Estimated by a model fitted to DFT

- alpha-Al2O3 [R-3c], Si on O's site next to interstitial Li: estimated HSE06 E_B (neutral) 4.79 eV
- B1 MgO, complex of an I_O substitution and a missing oxygen atom: surrogate HSE06 binding energy (positive if they attract) (I_O(+1) + v_O(+2) → I_O–v_O(+3)) 0.25 eV
- silicon, Ge on Si's site next to Pt on Si's site: ML-estimated HSE06 energy gain upon Ge_Si(0) + Pt_Si(-1) → Ge_Si–Pt_Si(-1) 0.01 eV
- hexagonal La2O3, nearest-neighbor pair of Na substituting for La and Ge at a La site: estimated HSE06 stabilization energy of the pair in Ge_La(-3) + Na_La(-2) → Ge_La–Na_La(-5) -0.48 eV